At the ML-r²SCAN level, tetragonal InFeZrSc (P4/mmm, no. 123) shows a reflectivity at 650 nm of 49.5 %.